# ML estimates for known or invented materials (not calculations)

Al0.59Si0.41OxNy glass (N/(N+O) = 0.17); an ML model of a learned potential; ρ 2.74 g cm⁻³